## (010)-oriented triclinic ordered Gd₂W₁.₇₅Mo₁.₂₅O₁₂ surface (P1)
ML-r²SCAN results
valence band maximum below the vacuum level: 7.79 eV

## (101̄4)-oriented rhombohedral indium borate surface (R3̄c)
ML-r²SCAN results
valence band maximum below the vacuum level: 7.14 eV

## (112̄0)-oriented rhombohedral Ca₃Mn₇NiSe₈O₃₀ surface (R3̄c)
ML-r2SCAN+U+rVV10 results
valence band maximum below the vacuum level: 5.53 eV

## (101̄4)-oriented rhombohedral BaSr₅TiRu₃TaO₁₈ surface (R3)
ML-r²SCAN results
valence band maximum below the vacuum level: 4.89 eV

## (110)-oriented tetragonal Li₄NpO₅ surface (I4/m)
ML-r²SCAN results
valence band maximum below the vacuum level: 4.97 eV

## (100)-oriented monoclinic Co₃ScO₆ surface (C2/m)
ML-r2SCAN+U+rVV10 results
valence band maximum below the vacuum level: 5.77 eV

## (001)-oriented monoclinic LaTmS₃ surface (P2₁/m)
ML-r²SCAN results
remark: 4f levels left out
valence band maximum below the vacuum level: 5.76 eV

## (101̄)-oriented monoclinic ordered K₀.₇₅Rb₀.₂₅BiSe₂ surface (P2₁)
ML-r²SCAN results
valence band maximum below the vacuum level: 4.70 eV

## (110)-oriented orthorhombic Be₇SnN₆ surface (C222)
ML-r²SCAN results
valence band maximum below the vacuum level: 5.44 eV

## (101)-oriented tetragonal ordered Ga₀.₂₅In₀.₇₅Sb surface (I4̄2m)
ML-r²SCAN results
valence band maximum below the vacuum level: 4.69 eV

## (001)-oriented tetragonal HYO₂ surface (I4₁/amd)
ML-r²SCAN results
valence band maximum below the vacuum level: 5.07 eV

## MgCaS2 (Pna21), (010) surface
ML-r2SCAN+rVV10 results
valence band maximum below the vacuum level: 5.84 eV